Approximate values from a learned model for possibly hypothetical materials (not simulated directly):

According to ML-r2SCAN+rVV10, cubic Rb3AuO(110) on top of half-Heusler LiAlSi(110) (remark: this method failed a lab check) has a work per unit area to separate the interface into two free surfaces of 0.61 J m-2.
According to ML-r2SCAN+rVV10, R-3c Zr3O(0001) on Ia-3 La2O3(110), fit 2 (remark: this method failed a lab check) has a work per unit area to separate the interface into two free surfaces of 1.79 J m-2.
At the ML-r2SCAN+rVV10 level, tetragonal CuInS2(101) on top of rhombohedral Ga2O3(0001) (remark: this method failed a lab check) shows a work per unit area to separate the interface into two free surfaces of 0.79 J m-2.
At the ML-r2SCAN+rVV10 level, C2/m Nb2Se(100) on Im-3m V(110), fit 2 (remark: this method failed a lab check) shows a work per unit area to separate the interface into two free surfaces of 3.12 J m-2.
At the ML-r2SCAN+rVV10 level, cubic LaMg2(110) on top of tetragonal Cu2HgSiTe4(001), coincidence cell 2 (remark: this method failed a lab check) shows a work per unit area to separate the interface into two free surfaces of 2.00 J m-2.
According to ML-r2SCAN+rVV10, P4/nmm TaMoN(001) on P212121 BaSiO3(001) (remark: this method failed a lab check) has a work per unit area to separate the interface into two free surfaces of 0.79 J m-2.
At the ML-r2SCAN+rVV10 level, skutterudite IrAs3(100) on top of orthorhombic NiSi(001) (remark: this method failed a lab check) shows a work per unit area to separate the interface into two free surfaces of 2.26 J m-2.
At the ML-r2SCAN+rVV10 level, monoclinic Sc2Si2O7(110) on top of cubic CsBr(110) (remark: this method failed a lab check) shows a work per unit area to separate the interface into two free surfaces of 0.46 J m-2.